# Approximate values from a learned model for known or invented materials (not simulated directly)

When largely disordered Sr3Ca on amorphous Al2O3 is calculated with ML-DFT (r2SCAN) (remark: a learned potential made the glass), the ideal work of separation with unrelaxed surfaces is 2.88 J/m².
We ran ML-DFT (r2SCAN) on Ba3Ti on amorphous Al2O3 with 2 O/nm² between them (remark: a learned potential made the glass) and found that its ideal work of separation with unrelaxed surfaces is 2.62 J/m².
We ran ML-DFT (r2SCAN) on an IrTi/a-HfO2 gate stack, interfacial oxygen 4.5 nm⁻² (remark: a learned potential made the glass) and found that its ideal work of separation with unrelaxed surfaces is 3.90 J/m².
When crystalline Ti3AlN4 on amorphous ZrO2 is calculated with ML-DFT (r2SCAN) (remark: a learned potential made the glass), the ideal work of separation with unrelaxed surfaces is 2.24 J/m².
We ran ML-DFT (r2SCAN) on largely disordered Os3Ca on amorphous ZrO2 (remark: a learned potential made the glass) and found that its ideal work of separation with unrelaxed surfaces is 3.86 J/m².
When an Os3Hf/a-ZrO2 gate stack is calculated with ML-DFT (r2SCAN) (remark: a learned potential made the glass), the ideal work of separation with unrelaxed surfaces is 3.52 J/m².
When an AgNi/a-ZrO2 gate stack is calculated with ML-DFT (r2SCAN) (remark: a learned potential made the glass), the ideal work of separation with unrelaxed surfaces is 0.72 J/m².
When a Rh/a-ZrO2 gate stack is calculated with ML-DFT (r2SCAN) (remark: a learned potential made the glass), the ideal work of separation with unrelaxed surfaces is 1.76 J/m².
When Ca3Zn on amorphous ZrO2 with 7 O/nm² between them is calculated with ML-DFT (r2SCAN) (remark: a learned potential made the glass), the ideal work of separation with unrelaxed surfaces is 3.37 J/m².
We ran ML-DFT (r2SCAN) on a Be3Ta/a-HfSiO4 gate stack (remark: a learned potential made the glass) and found that its ideal work of separation with unrelaxed surfaces is 2.30 J/m².
When MoRh on amorphous SiO2 is calculated with ML-DFT (r2SCAN) (remark: a learned potential made the glass), the ideal work of separation with unrelaxed surfaces is 1.09 J/m².
When a crystalline NbScN2/a-ZrO2 gate stack, interfacial oxygen 4.5 nm⁻² is calculated with ML-DFT (r2SCAN) (remark: a learned potential made the glass), the ideal work of separation with unrelaxed surfaces is 5.09 J/m².
We ran ML-DFT (r2SCAN) on a Ta3Re/a-SiO2 gate stack (remark: a learned potential made the glass) and found that its ideal work of separation with unrelaxed surfaces is 2.50 J/m².
When an Al3Ca/a-HfO2 gate stack is calculated with ML-DFT (r2SCAN) (remark: a learned potential made the glass), the ideal work of separation with unrelaxed surfaces is 2.07 J/m².
We ran ML-DFT (r2SCAN) on a WMn/a-ZrO2 gate stack (remark: a learned potential made the glass) and found that its ideal work of separation with unrelaxed surfaces is 3.14 J/m².
We ran ML-DFT (r2SCAN) on W3Os on amorphous ZrO2 (remark: a learned potential made the glass) and found that its ideal work of separation with unrelaxed surfaces is 3.22 J/m².